Within ML-r²SCAN, Al2GaAs3 [No. 9] is found to have a universal anisotropy factor A_U of 0.4.

NiPrGe3 [No. 65] was studied in ML-r²SCAN, where its universal anisotropy factor A_U equals 0.12.

Within ML-r²SCAN, Cu2Ni4Sr3P6 [No. 71] is found to have a universal anisotropy factor A_U of 0.5.

Ga2Au2LaBa [No. 164] was studied in ML-r²SCAN, where its universal anisotropy factor A_U equals 0.6.

Within ML-r²SCAN, In4Al6Sr9Cl8 [No. 12] is found to have a universal anisotropy factor A_U of 0.4.

BaB4Se7 [No. 31] was studied in ML-r²SCAN, where its universal anisotropy factor A_U equals 0.16.

Rb2SI6 [No. 225] was studied in ML-r²SCAN+rVV10, where its universal anisotropy factor A_U equals 0.7.

Nb4Pt3CoY2 [No. 115] was studied in ML-r²SCAN, where its universal anisotropy factor A_U equals 0.4.

Within ML-r²SCAN, SnMn3Ge2 [No. 191] is found to have a universal anisotropy factor A_U of 0.14.

Within ML-r²SCAN, Hf2(VO4)2(CrO4) [Cc] is found to have a universal anisotropy factor A_U of 1.6.

Hg2K4PoSe [No. 38] was studied in ML-r²SCAN+rVV10, where its universal anisotropy factor A_U equals 0.8.

Within ML-r²SCAN, SbHf2Au [No. 99] is found to have a universal anisotropy factor A_U of 1.4.